Predictions of a model fitted to DFT (not simulated directly)

[ML-r²SCAN] BaLaY3 in P4mm: intraband plasma frequency = 1.9 eV
[ML-r2SCAN+rVV10] Zr3Sn2Se8 in C2/m: valence-band hole effective mass = 0.4 m0